Values estimated by a neural network for possibly hypothetical materials (not calculations)

C12H8Cl2N4V [P2_1/c, #14] / ML-r2SCAN+rVV10 / effective hole mass: 16.2 m_e
NaCa2LuF8 [Cmmm] / ML-r2SCAN meta-GGA / effective hole mass: 9.1 m_e
Na4P2O5 [Cm, #8] / ML-r2SCAN meta-GGA / effective hole mass: 2.47 m_e
Pu4ScMoF15 [P3m1, #156] / ML-r2SCAN+U / effective hole mass: 44 m_e
KNa3Ag2Rh2I12 [P2_1, #4] / ML-r2SCAN+rVV10 / effective hole mass: 2.28 m_e
ZnSn(BO3)2 [R-3, #148] / ML-r2SCAN meta-GGA / effective hole mass: 2.12 m_e
PtP2O7 [P-1, #2] / ML-r2SCAN meta-GGA / effective hole mass: 3.9 m_e
CsW2O6F [C2, #5] / ML-r2SCAN+rVV10 / effective hole mass: 3.07 m_e
K4LuRhBr10 [P2/m, #10] / ML-r2SCAN+rVV10 / effective hole mass: 6.4 m_e
BaVF4 [Cmc2_1, #36] / ML-r2SCAN+U / effective hole mass: 28.9 m_e
C13H11N3O [P-1] / ML-r2SCAN+rVV10 / effective hole mass: 7.8 m_e
CaGa2O4 [C2] / ML-r2SCAN meta-GGA / effective hole mass: 5.6 m_e